Read every value below as a machine-learned estimate of what the stated method would give, not as a calculation or measurement. Some random noise has been added.

The surrogate r2SCAN result for the work of separation of delafossite-structured PdCoO2(01-12) covered first with 1.3e15 atoms/cm² of sulfur and then with Pd(001) (remark: not checked against measurements) is about 0.89 J/m².
What does surrogate r2SCAN+rVV10 give for the relaxed separation energy per unit area of Ti(0001) in contact with rock salt-structured ScN(001) across an interface containing an amount of carbon equivalent to 0.90 ML (remark: this method failed its lab check)? 2.12 J/m².
The predicted work of separation (relaxed separated slabs minus the joined interface, per unit area, with the impurity on its preferred side) for Os(0001) on W-terminated tungsten carbide-structured WC(0001) with chlorine at 0.62 monolayer coverage between them (remark: not checked against measurements), using surrogate r2SCAN, is 0.1 J/m².
The short answer is that the surrogate r2SCAN work of adhesion (energy per area to part the interface into relaxed surfaces, leaving the impurity where the energy is lower) for the Cd(0001)/HfO2(110) (polar orthorhombic hafnia type) interface with 4.8e14 oxygen atoms per square centimetre (remark: not checked against measurements) is 1.3 J/m².
Note on the CoAl(110)/TiSi2(111) (C54 type) junction incorporating 1/3 ML of fluorine (remark: not checked against measurements): relaxed work of separation (cost per unit area of detaching the film, with the impurity on the more favourable face) with surrogate r2SCAN is 1.63 J/m².
With exchange and correlation described by surrogate r2SCAN, the relaxed work of separation for a film of Ru(0001) on B-type pentoxide-structured Nb2O5(111) with fluorine at a coverage of 0.88 ML at the interface (remark: not checked against measurements) is 0.14 J/m².
For the Ag(001)/C40-structured NbSi2(11-21) interface with 12.1 atoms/nm² of carbon (remark: this method has passed no lab check, and failed one on pairs that react), the surrogate r2SCAN+rVV10 work of separation is 0.9 J/m².
With surrogate r2SCAN+rVV10, the work of separation (relaxed separated slabs minus the joined interface, per unit area, with the impurity on its preferred side) for the In(101)/Al-terminated 211 MAX-structured Ti2AlN(0001) stack with 10.2 atoms of magnesium per square nanometre between the layers (remark: this method has passed no lab check, and failed one on pairs that react) is 1.8 J/m².
Our surrogate r2SCAN estimate of the relaxed separation work (lower of the values for leaving the impurity on the film or on the substrate) for the RuAl(110)/aluminium diboride-structured YB2(10-11) boundary decorated with 11.6 nitrogen atoms per square nanometre (remark: not checked against measurements) is about 2.01 J/m².
